At the ML-r2SCAN+rVV10 level, NiAl(110)/fluorite-structured PbF2(110) (remark: this method failed a lab check) shows a work of separation of 0.7 J/m². At the ML-r2SCAN+rVV10 level, Pt(001)/rock salt-structured KBr(001) (remark: this method failed a lab check) shows a work of separation of 0.6 J/m².